In place of calculations or measurements, all entries below give a machine-learned model's estimate of what the named method would yield. Some random noise has been added.

The surrogate r²SCAN functional places the interface segregation energy (referenced to the dopant inside the semiconductor, negative if the best interface site attracts it) for a single Nb interstitial at the junction of Sn0.6Zn0.4O1.6 and Si (001) (remark: an idealized interface; a learned potential made the glass) at -1.1 eV.
Evaluating the dopant segregation energy for In occupying one Si site at the Si (110) face beneath a layer of VSi2 (remark: an idealized interface) with surrogate r²SCAN gives about -1.5 eV.
Next is a substitutional P atom at the plane of contact between IrO2 and SiGe (001) (remark: an idealized interface), where surrogate r²SCAN puts the segregation energy per dopant atom at -1.4 eV.
Surrogate r²SCAN predicts the interfacial segregation energy (energy at the preferred interface site, taking the semiconductor interior as zero) for a single Ta interstitial at the boundary between Si (001) and a film of Sc3Si5 (remark: an idealized interface) to be -2.09 eV.
For a system consisting of the Au_i defect at the boundary between Si (110) and a film of Mg (hcp) (remark: an idealized interface), the surrogate r²SCAN segregation energy (final minus initial energy as the dopant leaves the semiconductor interior for the best interface site) is -3.4 eV.
Checked the surrogate r²SCAN segregation energy (minimum dopant energy over interface sites minus its energy within the semiconductor) for one Sb atom in place of a host Si atom at the interface of SiGe (110) with an overlayer of Pt3Si (remark: an idealized interface) and got -1.2 eV.
Checked the surrogate r²SCAN interface segregation energy (lowest-energy interface site minus semiconductor bulk site) for the Li_i defect where HfOs meets Si (110) (remark: an idealized interface) and got about -0.8 eV.
[surrogate r²SCAN] The bulk-to-interface transfer energy (dopant energy at the best interface site minus that in the semiconductor) for TaPd2 on Ge (110) with an extra Co atom between lattice sites at the interface (remark: an idealized interface) is -2.37 eV.
Here the energy of segregation (dopant at the optimal interface site minus dopant in the semiconductor) for an interface between Nb and Si (001) containing a single Ta interstitial (remark: an idealized interface) is given by surrogate r²SCAN as -2.09 eV.
